Machine-learning estimates, not calculations

Q: What does ML-estimated HSE give for the Al(Si)–Al(Si) complex in 4H-silicon carbide (space group P63mc)?
A: The binding energy (positive if they attract) (Al_Si(-1) + Al_Si(0) → Al_Si–Al_Si(-1)) is 0.15 eV.

Task: estimate the ML-estimated HSE result for the F(Si)–v(Si) complex in silicon-I.
Answer: binding energy (positive if they attract) (between neutral defects) 3.34 eV